Neural-network predictions for real and hypothetical materials (not first-principles results).

Crystal, Symmetry, System, Theory, Remark, Acceptor level (0/-) above Ev [eV]
orthorhombic MoO3 (molybdenum(VI) oxide), Pnma, Mn_Mo defect, ML-r²SCAN+rVV10 with HSE06 band edges, further charges may be stable, 2.3
cubic Ca6HfO8, Fm-3m, As_O defect, ML-r²SCAN with HSE06 band edges, further charges may be stable, 3.3
orthorhombic CdRh2O4, P212121, Rh_Cd defect, ML-hybrid DFT (HSE06), further charges may be stable, 2.1
brownmillerite dicalcium aluminate, -, Na_Ca defect, ML-r²SCAN with HSE06 band edges, further charges may be stable, 1.0